## KScTi2S6 in R-3
ML-PBE0 results
static ε$_{r}$: 31.0